Approximate values from a learned model for real and hypothetical materials

At the ML-DFT (r2SCAN) level, CuScS₂ (P6₃/mmc, No. 194) shows an electron effective mass m* of 0.8 m_0. According to ML-DFT (r2SCAN), wurtzite-stannite Li₂CdGeS₄ has an electron effective mass m* of 0.4 m_0. According to ML-DFT (r2SCAN), SrBi₂S₂F₄ (I4/mmm, No. 139) has an electron effective mass m* of 0.3 m_0. According to ML-DFT (r2SCAN), C₂OF₆ (C2, No. 5) has an electron effective mass m* of 1.9 m_0. According to ML-DFT (r2SCAN), NaAcBiH (P3m1, No. 156) has an electron effective mass m* of 0.4 m_0. At the ML-DFT (r2SCAN) level, SrGaSbO₅ (C2/c, No. 15) shows an electron effective mass m* of 0.4 m_0. At the ML-r2SCAN+rVV10 level, TlSrSCl (R3m, No. 160) shows an electron effective mass m* of 0.8 m_0. At the ML-r2SCAN+rVV10 level, Fr2RbScI6 (Fm-3m) shows an electron effective mass m* of 3 m_0. According to ML-DFT (r2SCAN), Eu₃P₂C₃O₉F₁₃ (P2/c, No. 13) has an electron effective mass m* of 29 m_0. At the ML-DFT (r2SCAN) level, Na3In(BO3)2 (P42/mmc) shows an electron effective mass m* of 0.5 m_0. According to ML-r2SCAN+U, ordered Hg₀.₅Mg₀.₅NiF₄ (Cmmm, No. 65) has an electron effective mass m* of 0.6 m_0. At the ML-r2SCAN+rVV10 level, NaCdInBr6 (P312) shows an electron effective mass m* of 0.5 m_0. According to ML-DFT (r2SCAN), BaSnF₆ (Cmme, No. 67) has an electron effective mass m* of 0.7 m_0. At the ML-r2SCAN+rVV10 level, ordered KNaPS₃ (C2/m, No. 12) shows an electron effective mass m* of 0.6 m_0. According to ML-r2SCAN+rVV10, 2MC-Sb₅O₇I has an electron effective mass m* of 1.2 m_0. At the ML-DFT (r2SCAN) level, IrSe₂F (R3m, No. 160) shows an electron effective mass m* of 0.6 m_0. At the ML-r2SCAN+U level, NpTiS₃ (P1̄, No. 2) shows an electron effective mass m* of 2.6 m_0. According to ML-r2SCAN+U, Rb6Co2Te5 (P42/mnm) has an electron effective mass m* of 10 m_0. According to ML-DFT (r2SCAN), Cu₂CoGeS₄ (I4̄, No. 82) has an electron effective mass m* of 2.5 m_0. At the ML-DFT (r2SCAN) level, Sr2PrSbO6 (P21/c) shows an electron effective mass m* of 0.6 m_0. According to ML-DFT (r2SCAN), Ag₃TaTe₄ (Pmn2₁, No. 31) has an electron effective mass m* of 1.3 m_0. According to ML-DFT (r2SCAN), CdTi(PO₄)₂ (R3̄, No. 148) has an electron effective mass m* of 7 m_0. According to ML-DFT (r2SCAN), BaHfWN₄ (P2₁/m, No. 11) has an electron effective mass m* of 1.2 m_0. According to ML-DFT (r2SCAN), Sr2Eu4Zn3Si3S15 (P-1) has an electron effective mass m* of 0.8 m_0.